Approximate values from a learned model for real and hypothetical materials:

[ML-HSE06] orthorhombic Zn2SiO4 in #62, F at the O position (F_O) (remark: further charges may be stable): (+/0) donor level above the valence band = 4.56 eV
[ML-r2SCAN] LaY3MnCo3Ge4 in P-6m2: formation energy = -0.59 eV per atom
[ML-HSE06] BaCu6Ge2S8 in Pbcm, Ni on Cu's site (remark: further charges may be stable): (0/−) acceptor level above the valence band = 1.75 eV
[ML-r2SCAN+rVV10] Fm-3m Al(111) on F-43m GaAs(111)B (remark: this method failed a lab check): work of separation (WoS) = 1.33 J/m2
[ML-r2SCAN+rVV10 with HSE06 band edges] hexagonal WTe2 in #194, Fe at the W position (Fe_W) (remark: further charges may be stable): (0/−) acceptor level above the valence band = 0.77 eV
[ML-r2SCAN] tetragonal BiCaBa2BrO in #81: formation energy = -2.12 eV per atom
[ML-r2SCAN+rVV10 with HSE06 band edges] fcc Ag(110) on top of rhombohedral In6WO12(0001) (remark: this method failed a lab check): E_c − E_F at the interface = 0.21 eV
[ML-r2SCAN] YPd in Cmcm: bulk resistivity at room temperature = 15.4 μΩ·cm
[ML-r2SCAN+rVV10] rhombohedral Hf4CuN3 in #166: modulus of elasticity in shear = 117 GPa
[ML-r2SCAN with HSE06 band edges] tetragonal Er4Na5Si4O16F in #82, Zr at the Er position (Zr_Er) (remark: further charges may be stable; 4f levels left out): (0/−) acceptor level above the valence band = 6.48 eV
[ML-r2SCAN] tetragonal ZnIrMo in #99, neutral Zn vacancy (V_Zn), Zn-rich chemical potentials: formation energy E_f = 1.65 eV
[ML-r2SCAN+rVV10] VN(110)–Ag(001) interface (remark: this method failed a lab check): interfacial cleavage energy = 1.95 J/m2